Machine-learning estimates, not calculations

At the estimated HSE06 level, La on Be moving with a neighbouring V_Be carrying total charge -1 in BeO (wurtzite) shows a migration barrier of 2.61 eV.
At the ML-estimated HSE06 level, the Ni interstitial, q = +2 in zinc-blende GaP shows a migration energy of 0.81 eV.
At the surrogate r2SCAN level, interstitial Nb atoms carrying total charge +5 in ZrSiO4 (zircon-type) shows a migration barrier of 1.12 eV.
At the surrogate r2SCAN level, the +2 state of Te(i) in wurtzite AlN shows a migration barrier of 1.57 eV.
According to surrogate r2SCAN, As_int [+3] in HfZrO4 (ordered ferroelectric) has a migration enthalpy of 2.1 eV.
According to ML-estimated r2SCAN, Al on interstitial sites in the +1 charge state in crystalline InGaZnO4, with Ga and Zn ordered in rows has an activation energy for migration of 1.38 eV.
According to surrogate r2SCAN, diffusing Mn interstitials with charge 0 in Ge (diamond-cubic) has a diffusion barrier of 0.34 eV.
According to ML-estimated r2SCAN, interstitially diffusing Hf with charge +4 in Y2O3 (bixbyite) has an energy barrier for diffusion (excluding formation) of 2.15 eV.
According to ML-estimated r2SCAN, the +2 state of the Hf interstitial in TiO2 (rutile) has an energy barrier for diffusion (excluding formation) of 1.92 eV.
According to ML-predicted r2SCAN, B_int^+1 in HfSiO4 (zircon-type) has a long-range migration barrier of 1.38 eV.
At the ML-predicted HSE06 level, vacancy-assisted Fe on Sn sites (with V_Sn) in charge state -3 in SnO2 (rutile) shows a migration enthalpy of 2.74 eV.
At the ML-predicted r2SCAN level, Pt migration by the interstitial mechanism in In2O3 (Ia-3) (bixbyite, charge 0) shows a kinetic barrier to long-range diffusion of 1.45 eV.